the Al₀.₆₈₇₅Ga₀.₃₁₂₅As₀.₂₅Sb₀.₇₅/In₀.₂₅Al₀.₂₅Ga₀.₅As₀.₆₈₇₅Sb₀.₃₁₂₅ heterojunction on AlP₀.₈₁₂₅Sb₀.₁₈₇₅(001) was studied in ML-HSE06+SOC (remark: this method failed a lab check), where its barrier height for electrons going from the first layer to the second layer equals 0.09 eV.
TiO₂(112) [I4₁/amd] grown on tetragonal ZnSiAs₂(100) was studied in ML-r2SCAN+rVV10 (remark: this method failed a lab check), where its ideal work of separation equals 0.57 J/m^2.
the SrSn₀.₇₅Ge₀.₂₅O₃/Sr₀.₅Ca₀.₅Sn₀.₂₅Ti₀.₇₅O₃ heterojunction on SrGeO₃(001) was studied in an ML model of a dielectric-dependent hybrid+SOC (remark: this method failed a lab check), where its barrier height for holes going from the first layer to the second layer equals -0.41 eV.
Within ML-r2SCAN+rVV10, InTeSeS glass (atomic ratio In:Te:Se:S = 49:23:3:25) (remark: a learned potential made the glass) is found to have a formation energy per atom of -0.43 eV per atom.
amorphous In47Se53 was studied in ML-r2SCAN+rVV10 (remark: a learned potential made the glass), where its Young's modulus equals 37.8 GPa.
the β-Al₀.₅In₀.₅GaO₃/β-Al₀.₂₅Ga₁.₇₅O₃ heterojunction on β-Ga₂O₃(−201) was studied in an ML model of a dielectric-dependent hybrid+SOC (remark: this method failed a lab check), where its barrier height for holes going from the first layer to the second layer equals 0.42 eV.
Within ML-DFT-r2SCAN, Au1 Sr2 [Pnnm] is found to have a bulk modulus K of 23.2 GPa.
Within ML-r2SCAN+rVV10, the C₂₆H₃₈N₂(001) surface [P-1] is found to have an ionisation energy of 4.49 eV.
Within ML-r2SCAN+rVV10, H4 S4 Se10 [C222₁] is found to have an effective mass of electrons of 0.98 mₑ.
Within ML-r2SCAN+rVV10, GeTeSe glass (atomic ratio Ge:Te:Se = 26:58:16) (remark: a learned potential made the glass) is found to have a formation energy per atom of 0.01 eV per atom.
Within ML-DFT-r2SCAN, Cu3 Pt4 Rh1 Sc4 [I4] (remark: without LO-TO splitting) is found to have a highest Γ-point phonon frequency of 266 1/cm.
Within ML-DFT-r2SCAN, arsenic dissolved at low concentration in niobium is found to have a ΔH_sol (elemental solute reference) of -1.24 eV.
Within ML-r2SCAN+rVV10 with HSE06 band edges, cubic TaC(100) on a tetragonal MnF₂(100) substrate (remark: this method failed a lab check) is found to have an n-SBH of 1.86 eV.
Al8 Mg3 Te16 Zn1 [P-4m2] was studied in an ML model of an optimally tuned hybrid with spin-orbit coupling, where its predicted electronic band gap equals 2.41 eV.
GeSeS glass (atomic ratio Ge:Se:S = 20:63:17) was studied in an ML model of a learned potential, where its ρ equals 3.60 g/cm³.
Within ML-r2SCAN+rVV10, hexagonal Ru(0001) grown on tetragonal CaZnF₄(001) (remark: this method failed a lab check) is found to have an ideal work of separation of 0.80 J/m^2.